## tetragonal Ba7Y5As4O24 (I4), neutral oxygen vacancy (VO)
ML-r2SCAN results
change in total cell magnetization due to one vacancy: 0.00 μ_B